MnTe [I4<sub>1</sub>/amd, tetragonal] by ML-r²SCAN -> α<sub>V</sub>/3 at 300 K 12.9 ppm/°C